Surrogate-model predictions

Q: What does ML-estimated HSE give for Lu substituting for Hf neighboring C at an interstitial site in baddeleyite-type HfO<sub>2</sub>?
A: The E<sub>b</sub> for (Lu<sub>Hf</sub>-C<sub>i</sub>)<sup>0</sup> formed from Lu<sub>Hf</sub><sup>-1</sup> + C<sub>i</sub><sup>+1</sup> (positive = bound) is 0.53 eV.